Estimated by a model fitted to DFT

crystal  space group  case  theory  result
monoclinic HfO2  -  nitrogen–vacancy complex (N_i–V_O)  ML-estimated hybrid DFT (HSE06)  Eb ((V_O-N_i)^{3+} formed from V_O^{2+} + N_i^{+}, energy released on pairing) 0.49 eV
3C-SiC  F-43m  As on C's site next to Ga on C's site  estimated hybrid DFT (HSE06)  Eb (neutral defects, energy released on pairing) 1.42 eV
wurtzite GaN  -  beryllium–tungsten complex (Be_i–W_Ga)  ML-hybrid DFT (HSE06)  Eb (Fermi energy at the conduction band edge, energy released on pairing) 1.16 eV